Machine-learning estimates, not calculations

{"formula": "β-Si3N4", "sg": "P63/m", "case": "C on N's site next to C on Si's site", "xc": "surrogate HSE06", "remark": "shallow levels aren't counted", "transition level for +3/+2 relative to the VBM [eV]": 0.05}
{"formula": "wurtzite AlN", "case": "Li substituting Al and migrating via a Al vacancy in charge state -5", "xc": "ML-r2SCAN", "activation energy for migration [eV]": 2.12}
{"formula": "zinc-blende GaAs", "case": "Be on Ga's site next to Nb on Ga's site", "xc": "ML-estimated HSE06", "binding energy (attraction positive) for Be_Ga(-1) + Nb_Ga(+1) → Be_Ga–Nb_Ga(0) [eV]": 0.3}
{"formula": "HfZrO4", "sg": "Pc", "case": "La_Hf-Si_Zr pair, an ordered alloy", "xc": "ML-HSE06", "remark": "shallow levels aren't counted", "energy of the +1/0 transition above the valence band top [eV]": 0.81}